1. YRu2Si2 (I4/mmm): ML-r2SCAN (remark: without LO-TO splitting) top zone-centre optical mode 414 1/cm
2. CaAlSiN3 (CASN) (Cc), Li_Ca defect: ML-DD-RSH-CAM (remark: further charges may be stable) (0/1-) charge transition level above the VBM 1.17 eV
3. film of Sr3SiO5(101) on InP(111)A, coincidence cell 4: ML-r2SCAN+rVV10 with HSE06 band edges ΔEv (film relative to the substrate) -2.03 eV
4. MnCu3 (P4/mmm), neutral V_Cu defect, copper-rich environment: ML-r2SCAN E_form 1.05 eV
5. interface of Pb0.5Ba0.5TiO3 with NaSbO3, coherently strained to (001)-oriented Ba0.5Pb0.5TiO3: an ML model of a dielectric-dependent hybrid + spin-orbit coupling (remark: this method failed a lab check) ΔEv (first layer relative to the second layer) 1.56 eV
6. RaVO3 (Cm): ML-r2SCAN+U hole effective mass 3.5 m₀
7. BaAuZnGe2 (I-4m2): ML-r2SCAN bare plasma frequency ωpl 4.60 eV
8. TaIr (Pm-3m), (210) surface: ML-PBEsol surface energy γ 2.52 J/m2
9. Ti3InN (Cmcm), (010) surface: ML-r2SCAN work function Φ 4.37 eV
10. Tl3Ge2SeCl7 (P1): ML-r2SCAN+rVV10, quasi-harmonic to first order αV/3 at 300 K (r2SCAN) 30.7 ppm/°C
11. MgCaO2 (Pnnm): ML-r2SCAN total (electronic + ionic) dielectric constant 13.6
12. Mg3CoAl3B2 (Pm-3m): ML-r2SCAN formation energy per atom 0.00 eV atom⁻¹
13. Cs4HgCl6 (C2/m): ML-HSE06 estimated band gap 4.21 eV
14. SiTe2(0001) on an Au(110) substrate, coincidence cell 4: ML-r2SCAN+rVV10 (remark: this method failed a lab check) work of separation per unit area 1.17 J/m2
15. Fe3GaSn2 (P6/mmm), (21-30) surface: ML-r2SCAN work function Φ 4.25 eV
16. a-La0.46Hf0.38Si0.16O0.67N0.73: ML-r2SCAN+rVV10 (remark: a learned potential made the glass) density ρ 7.16 g/cm^3
17. Zr4InN2 (Cmcm), (130) surface: ML-RPBE N adsorption energy (RPBE) -2.15 eV
18. LiSc4Gd3O11 (Amm2): ML-r2SCAN+rVV10 formation energy per atom -3.69 eV atom⁻¹
19. Mg4As3Ir4WO24 (P3m1): ML-PBEsol bulk resistivity at room temperature 87 uOhm cm
20. a-In2O3-SnO2-Al2O3-ZnO (molar ratio 30.8:44.8:9.1:15.4): ML-r2SCAN+rVV10 (remark: a learned potential made the glass) formation energy -1.93 eV atom⁻¹
21. BaMoO4 (I41/a): ML-r2SCANh (remark: without LO-TO splitting) top zone-centre optical mode 920 1/cm
22. Zn21In3Cu10Ge5 (P63/mmc): ML-r2SCAN, quasi-harmonic to first order αV/3 at 300 K (r2SCAN) 19.4 ppm/°C
23. Sb3H7ClN8 (P-1): ML-r2SCAN+rVV10 electron band mass 1.37 m₀
24. W with Os in solid solution (700 K): ML-r2SCAN grain boundary segregation free energy -1.22 eV